Formula  Space group  Case  Functional  Remark  E_vac − E_CBM [eV]
monoclinic Sr3Al2N4  C2/c  (221) surface plane, from the bulk band edges  ML-r2SCAN  -  -0.08
Al4SnSe7  Cmcm  (130) surface, from the bulk band edges  ML-r²SCAN+rVV10  -  3.41
tetragonal cuprous azide (CuN3)  I41/amd  (110) surface plane, from the bulk band edges  ML-HSE06  -  3.22
cubic Ni2Sc2O7  Fd-3m  (211) surface plane, from the bulk band edges  ML-HSE06  -  5.60
triclinic Si3TiO8  P-1  (10-2) surface plane, from the bulk band edges  ML-r2SCAN  -  4.79
ZrBe5Al2SnN8  Imma  (103) surface, from the bulk band edges  ML-HSE06  -  1.95
cubic ordered Zn0.25Cd0.75Se  P-43m  (110) surface plane, from the bulk band edges  ML-HSE06  -  4.64
hexagonal chromium dinitride (CrN2)  P63/mmc  (0001) surface plane, from the bulk band edges  ML-HSE06  -  5.65
monoclinic Ni(NbO)2(PO4)2  P21/c  (11-1) surface plane, from the bulk band edges  ML-HSE06  -  4.05
orthorhombic Ca3Hf2O7  Ccce  (010) surface plane, from the bulk band edges  ML-r2SCAN  -  0.48
tetragonal Ca3Ga2O6  I4/mmm  (110) surface plane, from the bulk band edges  ML-HSE06  -  2.10
RbGaI4  P21/c  (011) surface, from the bulk band edges  ML-r²SCAN+rVV10  -  3.27
monoclinic Ba10Ho2Nb4SO28  C2/m  (001) surface plane, from the bulk band edges  ML-r2SCAN  4f levels left out  0.97
hexagonal Ba3Ge4Ta6O26  P-62m  (11-21) surface plane, from the bulk band edges  ML-r2SCAN  -  3.85
tetragonal Ag2MgGeS4  I-42m  (001) surface plane, from the bulk band edges  ML-HSE06  -  3.61
tetragonal ScAsSe3  I-4m2  (101) surface plane, from the bulk band edges  ML-HSE06  -  4.51
monoclinic BePO3F  P21/c  (010) surface plane, from the bulk band edges  ML-HSE06  -  1.64
monoclinic ScSbO4  P21/c  (100) surface plane, from the bulk band edges  ML-HSE06  -  4.85
trigonal Sr10(AsO4)6S  P-3  (0001) surface plane, from the bulk band edges  ML-HSE06  -  1.08
monoclinic yttrium disulfide (YS2)  P21/c  (001) surface plane, from the bulk band edges  ML-HSE06  -  4.28
Ba3SrTeSe2O11  C2/c  (001) surface, from the bulk band edges  ML-r2SCAN  -  1.30
monoclinic Ba2LaBiO6  C2/m  (11-1) surface plane, from the bulk band edges  ML-r2SCAN  -  2.29
CaFe2O4-type strontium yttrate  -  (101) surface plane, from the bulk band edges  ML-HSE06  -  0.69
trigonal Ba3Hf2ZrO9  P-3m1  (10-12) surface plane, from the bulk band edges  ML-r2SCAN  -  1.15